A fitted model's guesses for materials that may not exist (not simulated directly).

crystal; method; unrelaxed W_sep [J/m^2]
rhenium(0001)/ML MoSi2N4 contact; ML-r2SCAN+rVV10; 0.48
cadmium(0001)/ML palladium diselenide contact; ML-r2SCAN+rVV10; 0.52
monolayer arsenene on Au(110); ML-r2SCAN+rVV10; 1.00
cobalt(10-10)/ML hafnium diselenide contact; ML-r2SCAN+rVV10; 1.08
monolayer MoSe2 on Cd(0001); ML-r2SCAN+rVV10; 0.47
tantalum disulfide/ML bismuth oxybromide contact; ML-r2SCAN+rVV10; 0.23
monolayer TiS3 on TaN(110); ML-r2SCAN+rVV10; 4.88
Ti2CCl2/ML h-BN contact; ML-r2SCAN+rVV10; 0.26
molybdenum(100)/ML molybdenum diselenide contact; ML-r2SCAN+rVV10; 2.01
vanadium diselenide/ML gallium(II) sulfide contact; ML-r2SCAN+rVV10; 0.26
hafnium(10-10)/ML tungsten diselenide contact; ML-r2SCAN+rVV10; 1.67
antimony(0001)/ML tin monosulfide contact; ML-r2SCAN+rVV10; 0.35
niobium(110)/ML tin monoxide contact; ML-r2SCAN+rVV10; 1.57
niobium diselenide/ML platinum disulfide contact; ML-r2SCAN+rVV10; 0.31
nickel disilicide (110)/ML α-In2Se3 (octahedral indium down) contact; ML-r2SCAN+rVV10; 0.71
monolayer InSe on Re(0001); ML-r2SCAN+rVV10; 2.33
chromium(110)/ML molybdenum disulfide contact; ML-r2SCAN+rVV10; 2.08
lead(111)/ML bismuth selenide contact; ML-r2SCAN+rVV10; 0.45
monolayer h-BN on PtTe2; ML-r2SCAN+rVV10; 0.25
monolayer PdS2 on Mg(0001); ML-r2SCAN+rVV10; 2.98
rhodium ditelluride/ML molybdenum diselenide contact; ML-r2SCAN+rVV10; 0.33
monolayer ZrS2 on HfSiS; ML-r2SCAN+rVV10; 0.27
monolayer MoSi2N4 on As(01-12); ML-r2SCAN+rVV10; 0.32